ML-r2SCAN+rVV10 gives Ce1 Mn1 S3 Tl1 [Cmcm] a distance to the next valence band of its spin of 0.007 eV. ML-DFT (r2SCAN) predicts that Ca1 Cu1 H1 O5 V1 [Pnma] has a distance to the next valence band of its spin of 0.002 eV. ML-r2SCAN+U gives Ba2 Cs1 F9 Ni2 [R3m] a distance to the next valence band of its spin of 0.003 eV. ML-r2SCAN+U gives Mg1 Mn1 O7 P2 [P21/c] a distance to the next valence band of its spin of 0.003 eV. ML-r2SCAN+U predicts that Cr1 La1 O6 Y1 [P-31c] has a distance to the next valence band of its spin of 0.008 eV. ML-r2SCAN+rVV10 gives Br4 Eu1 Ge1 [P2/m] a distance to the next valence band of its spin of 0.002 eV. ML-DFT (r2SCAN) gives Mg6CoSi2C2N9 [P21212] a distance to the next valence band of its spin of 0.009 eV. ML-r2SCAN+U gives Ac3 Co2 Cu1 O9 [P321] a distance to the next valence band of its spin of 0.000 eV. ML-r2SCAN+U gives O14 P4 V3 [P1] a distance to the next valence band of its spin of 0.060 eV. ML-r2SCAN+rVV10 gives Cl12 Re2 S1 [P21/m] a distance to the next valence band of its spin of 0.002 eV. ML-r2SCAN+U predicts that O14 Re2 Ti5 [P21/c] has a distance to the next valence band of its spin of 0.013 eV. ML-r2SCAN+U+rVV10 predicts that Ga1 Mn3 O13 Ti3 [P42/m] has a distance to the next valence band of its spin of 0.010 eV.